Estimates, from a fitted model

# ML-estimated elastic constant C12 [gigapascals]; ML-estimated atomic volume [Å³]; ML-estimated bulk modulus [GPa]; ML-estimated energy of formation [eV/atom]
Ta0.8W0.2 [Im-3m]: 170 17.54 212 -0.05
Rb2AgInI6: 13.0 40.9 15.4 -1.00
Ca0.008Mg0.072Al2Zn0.74Fe0.18O4: 169 9.57 212 -3.06
AsTl3: 27.4 28.0 29.6 -0.03
MnPtCu2: 140 13.36 150 -0.22
Nb1.73Pt2.27: 219 16.10 250 -0.62
Nb0.63Mn2.37: 41.9 13.39 148 -0.12
cobalt(III) chloride [R-3c]: 11.9 21.0 28.1 -0.86
TmCoH5: 40.2 7.98 79 -0.37
Cs3Pb2F7: 17.3 23.4 23.1 -2.63
Be2Si: 40.3 11.67 105 -0.08
PAu: 39.7 20.2 62 -0.08
YFe2O2Si: 108 12.79 141 -1.92
garnet-type Mn3Al2(GeO4)3: 116 10.39 171 -2.43
SrAuGe0.75Si0.25 [P-6m2]: 51 24.3 67 -0.65
CaBiF: 34.1 22.9 47.4 -2.29